Approximate values from a learned model for materials that may not exist (not calculations):

With ML-r²SCAN, we obtain for the amorphous SiO2/HfO2 interface modified by an oxide layer of 50 at.% Ce and 50 at.% Tm on a cation basis (remark: a learned potential made the glass; this method failed a lab check; the HfO2 is largely crystalline) a threshold voltage shift of -0.381 V. With ML-r2SCAN+rVV10, we obtain for Ca2CsCl5 (space group P-1, triclinic) a predicted band gap of 5.76 eV. With ML-r2SCAN with hybrid band edges, we obtain for amorphous B2Si2O7 deposited on Si (remark: a learned potential made the glass; this method failed a lab check) a barrier height for electrons going from the semiconductor to the insulator of 3.53 eV. With ML-r²SCAN, we obtain for UO2(SO4) (uranyl sulfate) (space group C2/c, monoclinic) an E_form of -2.37 eV/atom. With ML-r²SCAN, we obtain for Pt2AgV3Nb3 (112) (space group Pnma, orthorhombic) a surface formation energy of 2.26 J/m². With ML-r2SCAN+rVV10, we obtain for Ni3MoAs3 (space group P1, triclinic) a shear modulus μ of 64 GPa. Calculations on a bilayer of ZrTeSe4 with ML-r2SCAN+rVV10 (remark: this method failed a lab check) yield a work of separation of 0.274 J/m². Calculations on a hydrogen interstitial in CuScO2 (copper scandium oxide) (space group R-3m, rhombohedral) with ML-r2SCAN with HSE06 band edges (remark: further charges may be stable) yield a (+1/0) CTL above the VBM of 1.34 eV. With ML-HSE06, we obtain for AgNaS (space group P4/nmm, tetragonal) a predicted band gap of 1.47 eV. With ML-r²SCAN, we obtain for the (20-21) surface of Ta5CN4 (space group P-6m2) a surface formation energy of 3.05 J/m². With ML-r²SCAN, we obtain for Ni6VC (01-12) (space group R-3, rhombohedral) a WF of 4.73 eV. Calculations on Na2Sc2NpS6 (space group C2/m) with ML-HSE06+D3 yield a high-frequency relative permittivity of 5.01. With ML-r2SCAN+rVV10, we obtain for BiSb2Se5 (space group P2/m, monoclinic) an E_form of -0.28 eV/atom. Calculations on δ-Ni2Si (100) deposited on cubic ZnS (110) with ML-r2SCAN+rVV10 with HSE06 band edges (remark: this method failed a lab check) yield an n-type barrier height of 1.57 eV. Calculations on CrInMnO4 (110) (space group Imma, orthorhombic) (from the bulk band edges) with ML-r2SCAN+U yield an ionization potential (IP) of 4.90 eV. With an ML model of the study of adsorption in HSE06 (starting from r2SCAN's structures), we obtain for AgRh2Si3 (111) (space group Pn-3m, cubic) a H adsorption energy (HSE06) of -0.29 eV.